Surrogate-model predictions

baddeleyite-type hafnium(IV) oxide, Ca–Ca defect pair (Ca_{Hf}–Ca_{Hf}) by ML-estimated HSE06 -> binding energy of the complex (Fermi level at the conduction band minimum, > 0 is attractive) -0.78 eV